Task: estimate the ML-r²SCAN+rVV10 result for K4CuAlSb2 (R-3).
Answer: m_e* 0.55 m_e

Q: What does ML-r2SCAN give for Rb2CuSnF6 (I4/mmm)?
A: The m_e* is 3.1 m_e.

Task: estimate the ML-r2SCAN result for Sc2Co5Ag2Sn4Pd3 (Cm).
Answer: estimated E_gap 0.00 eV

Q: What does an ML model of the study of adsorption in HSE06+D4 (starting from r²SCAN's structures) give for a (010)-oriented surface of SrLaInO4 (Pca2_1)?
A: The energy change on fluorine adsorption using the HSE06 hybrid functional with Grimme's D4 dispersion is 0.54 eV.

Task: estimate the ML-r²SCAN with hybrid band edges result for amorphous P0.8Hf0.2O2.4 on monolayer MoS2 (remark: a learned potential made the glass; this method failed a lab check).
Answer: CBO (insulator relative to the semiconductor) 2.86 eV

Task: estimate the ML-r2SCAN result for zinc tin antimonide (I-42d).
Answer: electronic dielectric permittivity ε_el (r2SCAN meta-GGA) 17.2

Q: What does ML-r2SCAN give for Sn2BrF3 (P2_13)?
A: The formation energy from the elements is -2.02 eV per atom.

Q: What does ML-r2SCAN give for Ag2SnSiS4 (Pmn2_1) (absolute temperature 300 K)?
A: The isotopically pure lattice thermal conductivity is 0.69 W/m·K.

Q: What does ML-HSE06 give for SbSeF (P3m1)?
A: The estimated E_gap is 1.39 eV.

Q: What does ML-r2SCAN give for Cs2NaGaO3 (P2_1/c)?
A: The bulk modulus is 41.5 GPa.

Task: estimate the ML-r²SCAN+rVV10 result for B1 MgO(100) with an anti-K2NiF4-type Ca4Bi2O(001) overlayer (remark: this method failed a lab check).
Answer: work of separation (WoS) 0.49 J m-2

Q: What does ML-r2SCAN give for BaMn3S4 (P2/c)?
A: The ε(0) is 15.2.

Task: estimate the ML-r2SCAN result for Hf5Zr3Sc14Si21Ag7 (Pmn21).
Answer: modulus of rigidity (G) 68 GPa

Task: estimate the ML-r2SCAN result for Cu at infinite dilution in zirconium (P6/mmm).
Answer: dissolution energy from the elemental solute 0.56 eV

Task: estimate the ML-r2SCAN result for a (110)-oriented surface of Ca2Ga21Cu4Ge8 (I4).
Answer: specific surface energy 0.70 J m-2

Task: estimate the ML-PBEsol result for ZrRuGa2 (I4/mmm).
Answer: estimated E_gap 0.00 eV

Task: estimate the ML-r2SCAN result for a (20-3)-oriented surface of Co6Mo (C2/m).
Answer: vacuum work function 4.77 eV

Task: estimate the ML-HSE06 result for NaLuTe2 (R-3m).
Answer: formation energy from the elements -1.49 eV per atom

Task: estimate the ML-r²SCAN+rVV10 result for tungsten germanium boron oxynitride glass (W0.46Ge0.45B0.09O1.362N0.702) (remark: a learned potential made the glass).
Answer: per-atom formation energy -1.52 eV per atom

Task: estimate the ML-r²SCAN+rVV10 result for Cu3Au(111) on WSi2(110) (molybdenum disilicide structure) (remark: this method failed a lab check).
Answer: interfacial cleavage energy 3.08 J m-2

Q: What does ML-r²SCAN+rVV10 with HSE06 band edges give for an orthorhombic Zn2SnO4(100) [spinel (110)]/orthorhombic Ag2SiO3(011) heterostructure?
A: The E_v(film) - E_v(substrate) is -0.58 eV.

Q: What does ML-r2SCAN give for a (310)-oriented surface of Th4CoC3 (Pm-3m)?
A: The vacuum work function is 2.61 eV.

Q: What does ML-r²SCAN+U give for Sr3ZrMo2O9 (C2)?
A: The m_e* is 2.04 m_e.

Q: What does ML-r2SCAN give for Y8S3O3 (Cmmm) (remark: without LO-TO splitting)?
A: The top zone-centre optical mode is 423 1/cm.

Q: What does ML-r²SCAN+rVV10 give for 2L-Sb2Se3 (remark: this method failed a lab check)?
A: The reversible work of separation per unit interface area is 0.302 J m-2.

Task: estimate the ML-r²SCAN+rVV10 result for SrSnSe3 (C2/m).
Answer: m_e* 0.43 m_e

Task: estimate the ML-r2SCAN result for Hf3Sc3IrBi2 (P-62m).
Answer: modulus of rigidity (G) 50 GPa

Q: What does ML-r²SCAN+rVV10 give for the single-layer HfSe2/NbSe2 interface?
A: The work per unit area to rigidly separate the interface is 0.26 J m-2.

Task: estimate the ML-r2SCAN result for MgBe2AlP3 (P6_3).
Answer: electronic dielectric permittivity ε_el (r2SCAN meta-GGA) 8.6

Q: What does ML-r²SCAN+rVV10 give for R-3c PrAlO3(10-11) on P63mc CdSe(10-10), fit 2 (remark: this method failed a lab check)?
A: The work of separation (WoS) is 0.75 J m-2.

Task: estimate the ML model of a dielectric-dependent hybrid + SOC result for a NaSbO3/PbTi0.25Ge0.75O3 heterostructure (substrate: BaZr0.25Ge0.75O3(001)) (remark: this method failed a lab check).
Answer: E_c(second layer) - E_c(first layer) 1.18 eV

Task: estimate the ML-r²SCAN+rVV10 with HSE06 band edges result for the single-layer InSe/Ga(010) interface (remark: this method failed a lab check).
Answer: barrier height Φ_Bn 0.28 eV